Task: estimate the ML-r²SCAN result for LaRuIn2 (Cmcm).
Answer: C13 78 GPa

Task: estimate the ML-r²SCAN+rVV10 result for NiMnSb(110) with a Mo3Ge(100) overlayer.
Answer: contact potential difference (CPD) -0.43 eV

Q: What does ML-r²SCAN+rVV10 give for As2O5(100) with a GaAsO4(0001) overlayer?
A: The shortest distance across the interface is 1.76 Å.

Q: What does ML-r²SCAN give for YSc2Au (Immm)?
A: The binding energy per atom relative to free atoms (SOC included) is 4.38 eV/atom.